ML estimates for possibly hypothetical materials (not simulated directly).

Calculations on hexagonal cesium tetragermanate [P6₃/m] with ML-r2SCANh yield an ε_inf of 3.02.
With ML-r2SCAN, we obtain for monoclinic Li₂YBiS₄ [P2/m] an ε_elec from r2SCAN of 6.88.
With ML-r2SCAN+U and HSE06, we obtain for monoclinic BaFeCoBr₆ [C2/c] an ε_inf of 3.46.
With ML-r2SCAN, we obtain for rhombohedral Mg₃In₂Se₆ [R-3m] an ε_elec from r2SCAN of 6.06.